Machine-learning estimates for real and hypothetical materials (not calculations).

crystal  symmetry  theory  remark  estimated offset of the absorption onset above the band gap [eV]
Rb2Nd(NO3)5·4H2O  Cc, no. 9  ML-r2SCAN shifted to the HSE06 gap  4f levels left out  0.056
Na2MnMoO6  R3, no. 146  ML-r2SCAN+U shifted to the HSE06 gap  -  0.130
Rb2AuF6  C2/m  ML-r2SCAN shifted to the HSE06 gap  -  0.085
CoPuF6  Pcca, no. 54  ML-r2SCAN+U shifted to the HSE06 gap  -  0.075
Ag2AuIrS4  Pbam, no. 55  ML-r2SCAN shifted to the HSE06 gap  -  0.368
BaMnH9  P63/mmc, no. 194  ML-r2SCAN shifted to the HSE06 gap  -  0.399
Ca2NI  P63/mmc, no. 194  ML-r2SCAN+rVV10 shifted to the HSE06 gap  -  0.166
K3HgNi2F9  P-3m1, no. 164  ML-r2SCAN+U shifted to the HSE06 gap  -  0.730
KBa(BH4)3  Pm, no. 6  ML-r2SCAN shifted to the HSE06 gap  -  0.133
CsAgBiCl6  C2  ML-r2SCAN+rVV10 shifted to the HSE06 gap  -  0.046
MgZnBrOF  Cmme, no. 67  ML-r2SCAN+rVV10 shifted to the HSE06 gap  -  0.328
Li3TeO3Br  R3m, no. 160  ML-r2SCAN shifted to the HSE06 gap  -  0.135